Values estimated by a neural network for known or invented materials (not first-principles results)

TlAgPbCl6 (space group P312) by ML-r²SCAN+U+rVV10 => hole effective mass along the c axis 1.84 m_0
Ba5Sr5Si4P6N6 (space group C2/c) by ML-r2SCAN => hole effective mass along the c axis 1.35 m_0
Ag₃GaSiO₅ (space group P3, #143) by ML-r2SCAN => hole effective mass along the c axis 6.0 m_0
CaBa₂S₃ (space group P4₁22, #91) by ML-r2SCAN => hole effective mass along the c axis 1.19 m_0
Rb₂PtI₄ (space group P4/mmm, #123) by ML-r²SCAN+rVV10 => hole effective mass along the c axis 4.7 m_0
Sr₅Pb₄S₃₅ (space group P2₁/m, #11) by ML-r²SCAN+rVV10 => hole effective mass along the c axis 2.53 m_0
La₂OSe₂ (space group Ibam, #72) by ML-r²SCAN+rVV10 => hole effective mass along the c axis 0.40 m_0
Na₃Ni₂PdCl₁₁ (space group I4/mcm, #140) by ML-r²SCAN+U+rVV10 => hole effective mass along the c axis 3.7 m_0
MnFeSc2O6 (space group P31m) by ML-r2SCAN => hole effective mass along the c axis 8.2 m_0
Ba2CaAg6S6 (space group Pmmm) by ML-r2SCAN => hole effective mass along the c axis 1.55 m_0
ZnFeOF₃ (space group P6₃, #173) by ML-r²SCAN+U => hole effective mass along the c axis 4.9 m_0
RbMnSbI6 (space group P312) by ML-r²SCAN+U+rVV10 => hole effective mass along the c axis 8.6 m_0
KCu(CO3)(OH) (space group P63/m) by ML-r²SCAN+rVV10 => hole effective mass along the c axis 5.0 m_0
SrHfSn₈O₁₁ (space group R3̄, #148) by ML-r2SCAN => hole effective mass along the c axis 1.44 m_0
Ca₂Ag₃TaO₆ (space group C2/m, #12) by ML-r2SCAN => hole effective mass along the c axis 2.35 m_0
Pr₂O₂Se (space group P3̄m1, #164) by ML-r2SCAN => hole effective mass along the c axis 4.3 m_0